Estimates, from a fitted model

The material of interest, rhombohedral BRhO3 (R3c), has an ML-estimated bulk modulus of 185 gigapascals.
material=Mg0.03Ni0.97O, property=ML-estimated bandgap, value=3.70 eV